# Approximate values from a learned model for real and hypothetical materials

formula, space group, theory, result
AlLa2Sn2, "C2/m, monoclinic", ML-r²SCAN, plasma energy 1.71 eV
YNi5Ge2, P21/c, ML-r²SCAN, plasma energy 2.52 eV
Ag2Al6Sr, "P-4m2, tetragonal", ML-r²SCAN, plasma energy 4.95 eV
Mn7Ni8Al5, P4/mmm, ML-r²SCAN, plasma energy 4.03 eV
ZrTi4S8, P4332, ML-r²SCAN, plasma energy 2.14 eV
Pd3RuZr4, "R3m, rhombohedral", ML-r²SCAN, plasma energy 3.49 eV
Co3FeY2, "P4332, cubic", ML-r²SCAN, plasma energy 2.88 eV
ZrMnAl, Imma, "ML-r2SCAN, from the Fermi surface", mean free-carrier plasma frequency ωpl 3.33 eV
ZnNiTi(PTe4)3, R3c, ML-r2SCAN+U, plasma energy 1.33 eV
IrNi3Y3, "Cmcm, orthorhombic", ML-r²SCAN, plasma energy 2.68 eV
O16V15, "Im-3m, cubic", ML-r2SCAN+U, plasma energy 1.37 eV
Nb7O9Ra, "C2/m, monoclinic", ML-r²SCAN, r2SCAN plasma frequency 2.49 eV